# Predictions of a model fitted to DFT for known or invented materials

With ML-DFT (r2SCAN), we obtain for the (112) facet of Ag2 Au1 Li8 Pd1 Sb4 (space group I-42m, no. 121) a surface energy of 0.59 J/m².